Compound & Symmetry & Method & Result \\
\hline
Ba$_{2}$Ca$_{4}$Rh & I4/mmm, no. 139 & ML-r2SCAN & Drude plasma frequency 1.99 eV \\
La$_{2}$Al$_{4}$Zn$_{3}$In & P$\bar{4}$m2, no. 115 & ML-r2SCAN & Drude plasma frequency 3.69 eV \\
InAu$_{2}$SbTe$_{4}$ & I$\bar{4}$2m, no. 121 & an ML model of the bands' velocities (r2SCAN, with PBEsol's spin-orbit correction) & r2SCAN plasma frequency 1.46 eV \\
Sc$_{2}$Pd & Fd$\bar{3}$m, no. 227 & ML-r2SCAN+rVV10, from the Fermi surface & mean plasma energy ħω_p 1.24 eV \\